Machine-learning estimates, not calculations

1. monoclinic HfO2 (P21/c), P on Hf's site next to Sc on Hf's site: ML-estimated HSE06 (remark: shallow levels aren't counted) E(4-/2-) - E_VBM 5.27 eV